The following values are all machine-learning estimates of the named functional's results, rather than calculations or measurements. Some random noise has been added.

Turning to the Be-on-Si substitution at the Si(001) face beneath a layer of HfGe2 (remark: an idealized interface), the ML-estimated r2SCAN segregation energy per dopant atom amounts to -1.2 eV.
Next is C on a host lattice site directly beside a substitutional Nb atom in germanium, where ML-estimated HSE06 puts the pairing energy (isolated neutral defects minus neutral pair, positive if bound) at 1.4 eV.
For an interstitial B atom located at the Si(001)/amorphous Ta0.7La0.3O2.2 boundary (remark: an idealized interface; a learned potential made the glass), we find the ML-estimated r2SCAN bulk-to-interface segregation energy to be -2.7 eV.
Checked the ML-estimated HSE06 defect binding energy (pair and separate parts all uncharged, positive means bound) for the F_i defect immediately neighbouring F occupying one O site in anatase TiO2 and got 2.9 eV.
If you need the film-substrate work of separation (including relaxation, with the impurity remaining on the surface where it is more stable) for Cr(110) on Sn-ended Zr2SnC(0001) (211 MAX structure) with Cr at 0.38 monolayer coverage where the two meet (remark: this method has passed no lab check, and failed one on pairs that react), ML-estimated r2SCAN+rVV10 gives 2.72 J/m².
With ML-estimated r2SCAN, the best-site segregation energy for the As_Si substitutional defect at the boundary between SiGe(110) and a film of Pt2Si (remark: an idealized interface) is -0.9 eV.
When the nearest-neighbour configuration of Au occupying one Si site and Zr occupying one Ge site in SiGe, ordered as zinc blende (the real alloy is random) (remark: all defects neutral) is treated with ML-estimated HSE06, the defect-pair binding energy is 1.4 eV.
This section concerns a substitutional Bi atom at the boundary between Si(001) and a film of YIr (relaxed from COD 1523282) (remark: an idealized interface), whose segregation energy (negative when the best interface site is more stable than a site inside the semiconductor) in ML-estimated r2SCAN is about -1.6 eV.
For the Y(0001)-on-TaN(10-11) (ε-TaN structure) interface carrying 2.9 atoms of B per square nanometre (remark: this method has passed no lab check, and failed one on pairs that react), the relaxed film-substrate work of separation expected from ML-estimated r2SCAN+rVV10 is 3.7 J/m².
The value we adopt for the ML-estimated r2SCAN separation energy per unit area (after relaxation, impurity kept on the side that minimizes the energy) of NaF(001) (rock salt structure) coated with V(110), with a sheet density of 1.3e15 O atoms per cm² at the boundary (remark: not checked against measurements) is 0.3 J/m2.
For the Mg(0001)/CaF2(111) (fluorite structure) junction incorporating 10.5 C atoms per square nanometre (remark: this method failed a lab check: a work of adhesion's change between two substrates), the work of separation expected from ML-estimated r2SCAN+rVV10 is 0.7 J/m².
Entry for an extra Cl atom between lattice sites and the Al interstitial in adjacent positions in the bixbyite Sc2O3 lattice: ML-estimated HSE06 neutral binding energy (referenced to the two isolated neutral defects, positive if pairing is favoured) = 5.6 eV.
For the Pd(001)/rutile-type SnO2(101) interface after the addition of O at a dose of 1.0e15 cm^-2 (remark: not checked against measurements), the relaxed work of adhesion expected from ML-estimated r2SCAN is about 1.2 J/m².
Modelling an extra Ni atom between lattice sites as a nearest neighbour of the Ag_B substitutional defect in zinc-blende BAs with ML-estimated HSE06, one finds that the pair binding energy (neutral charge states, negative if unbound) is 2.1 eV.
Entry for interstitial vanadium sitting between the V4As3 film and the Si(111) surface (remark: an idealized interface): ML-estimated r2SCAN minimum segregation energy (interface minus semiconductor interior, at the most favourable site) = -1.74 eV.
Density functional theory with ML-estimated r2SCAN+rVV10 puts the relaxed interfacial work of separation for Ir(111) deposited over Si at an areal density of 6.0 nm^-2 on Sr-ended orthorhombic perovskite-type SrHfO3(010) (remark: this method failed a lab check: a work of adhesion's change between two substrates) at 2.36 J/m².
